Estimates, from a fitted model

# ML-estimated lattice parameter c [Å]; ML-estimated Debye temperature [kelvin]; ML-estimated energy of formation [eV/atom]
Al3FeGe2Tb3 [No. 189] = 4.069, 367, -0.73
CeCoHg [No. 189] = 4.048, 175, -0.35
Ba2BrFeO3 [No. 129] = 15.76, 272, -2.57
CoRu4Sn6 [No. 121] = 8.55, 287, -0.17
ErGeNa [No. 129] = 6.31, 275, -0.60
AgAu2 [No. 194] = 7.16, 190, -0.02
LiBPd3 [P-62m] = 4.505, 270, -0.39
B15Gd2K7O30Y [No. 155] = 15.04, 385, -2.81